SRh6In5 (P4/mmm), (113) surface | an ML model of the study of adsorption in HSE06 (starting from r2SCAN's structures) | E_ads of CO (HSE06) -2.15 eV
(113) Ti2ZnGe3 surface (Amm2) | ML-RPBE | RPBE adsorption energy of CO -1.14 eV
Nb3WO (Cmcm), (130) surface | ML-r²SCAN | Ead of F using r²SCAN -2.25 eV
(101) CaNi2Si2 surface (I4/mmm) | an ML model of the study of adsorption in HSE06 (starting from r2SCAN+rVV10's structures) | E_ads of CO (HSE06) -1.59 eV